Surrogate-model predictions

crystal	method	remark	work of separation [J/m²]
R-3m CuInO2(01-12) on I41/amd CaCrO4(110)	ML-r2SCAN+rVV10	-	0.8
P4/mmm TiAl(101) on P21/m ZrS3(001)	ML-r2SCAN+rVV10	this method failed a lab check: work of separation	1.9
cubic YPt₃(100)/tetragonal SrGa₄(112)	ML-r2SCAN+rVV10	-	3.5
InSe(0001) [P6̄m2]/rhombohedral CuRhO₂(101̄4)	ML-r2SCAN+rVV10	-	0.3
rhombohedral PtTe(0001)/orthorhombic Pt₃Ge₂(100)	ML-r2SCAN+rVV10	-	1.6
P63/mmc V2AlC(0001) on P-3m1 Er2O2Se(0001)	ML-r2SCAN+rVV10	this method failed a lab check: work of separation	2.4
TiAl(101) on CaTiO3(001) (orthorhombic perovskite structure)	ML-r2SCAN+rVV10	this method failed a lab check: a work of adhesion's change between two substrates	1.9
P21212 Pd7Se4(100) on R-3m BaTiF6(10-10)	ML-r2SCAN+rVV10	this method failed a lab check: work of separation	0.3
In(101) bonded to RuO₂(100)	ML-r2SCAN+rVV10	this method has passed no lab check, and failed one on pairs that react	1.6
orthorhombic ZrPtGe(001)/InSe(0001) [P6₃/mmc]	ML-r2SCAN+rVV10	this method failed a lab check: work of separation	0.9
orthorhombic PtGe(001)/fcc Co(100)	ML-r2SCAN+rVV10	-	3
orthorhombic BaSiO₃(001)/orthorhombic BeSiN₂(100)	ML-r2SCAN+rVV10	-	2.5
cubic Nb₃Pt(110)/cubic YMg(110)	ML-r2SCAN+rVV10	-	3.5
fcc Pd(110)/hexagonal Nb₃S₄(101̄0)	ML-r2SCAN+rVV10	-	2.3
palmierite-type Sr₃V₂O₈(0001)/hexagonal BeO(0001)B	ML-r2SCAN+rVV10	-	2
cubic LaS(100)/tetragonal ZrS(001)	ML-r2SCAN+rVV10	-	0.9